A fitted model's guesses (not simulated directly):

ML-DFT-HSE06 run on monoclinic potassium dihydrogen phosphate in P2_1 finished: ε_inf = 2.18